Machine-learning estimates, not calculations

{"formula": "I4/mcm Mo2B(001) on Im-3m Li(110)", "xc": "ML-estimated r2SCAN+rVV10", "ideal work of separation (W_sep) [J/m^2]": 2.29}
{"formula": "titanium diselenide (0001) (P3̄m1)/Zr₂Ni(101) (I4/mcm) interface", "xc": "ML-estimated r2SCAN+rVV10", "ideal work of separation (W_sep) [J/m^2]": 2.1}
{"formula": "copper gallium diselenide (110) (I4̄2d)/lanthanum scandate (001) (Pnma) interface", "xc": "ML-estimated r2SCAN+rVV10", "ideal work of separation (W_sep) [J/m^2]": 1.19}
{"formula": "Ti₂InN(101̄0) (P6₃/mmc)/Na₂PtO₂(001) (Immm) interface", "xc": "ML-estimated r2SCAN+rVV10", "remark": "this method failed a lab check: work of separation", "ideal work of separation (W_sep) [J/m^2]": 0.42}
{"formula": "tantalum(110) (Im3̄m)/potassium peroxide (110) (Cmce) interface", "xc": "ML-estimated r2SCAN+rVV10", "remark": "this method failed a lab check: work of separation", "ideal work of separation (W_sep) [J/m^2]": 3.68}
{"formula": "chromium aluminum carbide (0001) (P6₃/mmc)/niobium disilicide (0001) (P6₂22) interface", "xc": "ML-estimated r2SCAN+rVV10", "ideal work of separation (W_sep) [J/m^2]": 5.51}
{"formula": "R-3m KErS2(0001) on R-3m RbErO2(0001)", "xc": "ML-estimated r2SCAN+rVV10", "ideal work of separation (W_sep) [J/m^2]": 0.89}
{"formula": "zirconium silicon sulfide (001) (P4/nmm)/barium germanate (001) (P2₁2₁2₁) interface", "xc": "ML-estimated r2SCAN+rVV10", "remark": "this method failed a lab check: work of separation", "ideal work of separation (W_sep) [J/m^2]": 0.49}